# Surrogate-model predictions for known or invented materials (not simulated directly)

BaSnAs₂ (I4̄2d, #122), T = 300 K / ML-r2SCAN+rVV10 / lattice thermal conductivity (c) 0.68 W/(m K)
ScCrN₃ (P2₁/m, #11), T = 300 K / ML-r2SCAN / lattice thermal conductivity (c) 11.9 W/(m K)
Na₂Y₂IrO₇ (R3m, #160), T = 300 K / ML-r2SCAN / lattice thermal conductivity (c) 2.21 W/(m K)
NiZnPtO₄ (Imma, #74), T = 300 K / ML-r2SCAN / lattice thermal conductivity (c) 33.5 W/(m K)